Surrogate-model predictions

ML-r2SCAN+rVV10 predicts that TiRu(110)/tantalum nitride (11-20) (P-62m) has a work of separation of 3.92 J m-2.